These calculated values have been blurred a little, so none is exact

## β-Ga2O3, In substituting for Ga paired with S substituting for O
approximate HSE06 results
charge-neutral pair binding energy: -0.38 eV

## monoclinic HfO2 [P21/c], interstitial O next to interstitial O
approximate HSE06 results
remark: O_i–O_i(0) is lower with its parts further apart
binding energy associated with O_i(0) + O_i(0) → O_i–O_i(0): -0.61 eV

## zinc-blende CdTe, Ag on Cd's site next to a vacancy of Te
approximate HSE06 results
binding energy, neutral complex from neutral partners: 1.45 eV

## sapphire (Al2O3), V_O defect adjacent to substitutional Ga on the Al site
approximate HSE06 results
remark: some electrons of Ga_Al(-2) may be the host's own
Fermi-level-dependent binding energy at the conduction band's bottom: 1.1 eV